Predictions of a model fitted to DFT for known or invented materials:

ML-r2SCAN with HSE06's shift gives amorphous silicon boron oxynitride (B/(Si+B) = 0.32, N/(N+O) = 0.14) (remark: a learned potential made the glass; this method failed a lab check) an estimated Tauc gap of 6.1 eV. ML-r2SCAN with HSE06's shift predicts that amorphous Zr58Te24Ta12Si6 oxide (remark: a learned potential made the glass; this method failed a lab check) has an estimated Tauc gap of 4.3 eV. ML-r2SCAN with HSE06's shift gives amorphous Hf47Ga28Ni25 oxide (remark: a learned potential made the glass; this method failed a lab check) an estimated Tauc gap of 4.7 eV. ML-r2SCAN with HSE06's shift predicts that amorphous Ga22S78 (remark: a learned potential made the glass; this method failed a lab check) has an estimated Tauc gap of 2.1 eV. ML-r2SCAN with HSE06's shift gives amorphous S76Si24 oxide (remark: a learned potential made the glass; this method failed a lab check) an estimated Tauc gap of 6.7 eV. ML-r2SCAN with HSE06's shift gives a-Sn0.46Si0.4Ge0.14 (remark: a learned potential made the glass; this method failed a lab check) an estimated Tauc gap of 0.5 eV. ML-r2SCAN with HSE06's shift gives amorphous Ga24Ge15Cr12S49 (remark: a learned potential made the glass; this method failed a lab check) an estimated Tauc gap of 1.6 eV. ML-r2SCAN with HSE06's shift predicts that amorphous silicon aluminum oxynitride (Al/(Si+Al) = 0.07, N/(N+O) = 0.38) (remark: a learned potential made the glass; this method failed a lab check) has an estimated Tauc gap of 5.4 eV. ML-r2SCAN with HSE06's shift predicts that a-Sc0.92Ge0.08O1.54 (remark: a learned potential made the glass; this method failed a lab check) has an estimated Tauc gap of 5.3 eV. ML-r2SCAN with HSE06's shift predicts that amorphous silicon boron oxynitride (B/(Si+B) = 0.09, N/(N+O) = 0.25) (remark: a learned potential made the glass; this method failed a lab check) has an estimated Tauc gap of 5.6 eV. ML-r2SCAN with HSE06's shift predicts that amorphous Si81Ca19 oxide (remark: a learned potential made the glass; this method failed a lab check) has an estimated Tauc gap of 6.9 eV. ML-r2SCAN with HSE06's shift predicts that amorphous aluminum silicon oxynitride (Si/(Al+Si) = 0.38, N/(N+O) = 0.23) (remark: a learned potential made the glass; this method failed a lab check) has an estimated Tauc gap of 5.4 eV.